Within an ML model of a dielectric-dependent hybrid + SOC, NaTaO3/K0.5Ag0.5TaO3 on CaTiO3(001) (remark: this method failed a lab check) is found to have a valence band offset of NaTaO3 with respect to K0.5Ag0.5TaO3 of -0.9 eV.

the scandium vanadate (110) (I41/amd)/calcium selenide (100) (Fm-3m) interface was studied in ML-r²SCAN+rVV10 with HSE06 band edges, where its valence band offset of ScVO4 with respect to CaSe equals -3.5 eV.

Within an ML model of a dielectric-dependent hybrid + SOC, calcium stannate/Sr0.5Ba0.5TiO3, pseudomorphic on KTa0.75Sb0.25O3(001) (remark: this method failed a lab check) is found to have a valence band offset of CaSnO3 with respect to Ba0.5Sr0.5TiO3 of -1.1 eV.

Rb2Ti4Se9 (C2/m) was studied in ML-r²SCAN+U, where its shear modulus equals 13 GPa.

Sc2B (R3m) was studied in ML-r²SCAN, where its E_form equals -0.4 eV per atom.

Within ML-r²SCAN, K3Tl3PtO8 (R-3m) is found to have an electronic dielectric constant of 4.6.

Within ML-r²SCAN+U, a (211) slab of CsNiPO4·6H2O (F-43m) is found to have a valence band maximum below the vacuum level of 5.6 eV.

Within ML-r²SCAN, RaLa2Te4 (I-42d) is found to have a high-frequency dielectric constant ε∞ (r2SCAN) of 9.

hafnium silicate (101) (I41/amd) contacted by thorium(111) (Fm-3m) was studied in ML-r²SCAN+rVV10 with HSE06 band edges (remark: this method failed a lab check), where its n-type barrier height equals 2.5 eV.

Bi2TiS (R-3m) was studied in ML-r²SCAN+rVV10, where its predicted electronic band gap equals 0.0 eV.

Within ML-r²SCAN, V3Pt on O-terminated diamond(111) is found to have an energy per unit interface area of -4.5 J/m².

NaGaSiO4 (P31c) was studied in ML-r²SCAN, where its average electron effective mass equals 0.5 mₑ.